Surrogate-model predictions for known or invented materials.

Ag2 Ge1 Li1 (Fm-3m)
functional: ML-DFT-r2SCAN
stiffness coefficient c44: 51 GPa

Ta1 Ti5 (Cmmm)
functional: ML-DFT-r2SCAN
maximum ρλ over the transport axes: 14 ×10⁻¹⁶ Ω m²

Ba1 I4 O24 Rb4 Sr7 (Pmma), at a temperature of 300 K
functional: ML-DFT-r2SCAN
four-phonon share of heat-carrying phonon scattering in per cent: 14

HfInRhSn (F-43m)
functional: ML-DFT-r2SCAN
average interband contribution to Im(ε) in the 800–2500 nm range: 30

Ba1 Cd2 Se3 (Pm)
functional: ML-r²SCAN+rVV10
largest phonon band gap: 4 cm⁻¹

Fe3 Mo1 O8 (P1)
functional: ML-r²SCAN+U shifted to the HSE06 gap
ideal solar cell efficiency for a 0.5 μm thick absorber with direct absorption only: 23 %

Al1 As1 Se1 Zn1 (Pmma)
functional: ML-r²SCAN+rVV10
linear pressure coefficient of E_g: 61 meV/GPa

As4 O2 Sb1 Sn1 (P2/m)
functional: ML-r²SCAN+rVV10
interband imaginary permittivity ε″ at 2 eV: 13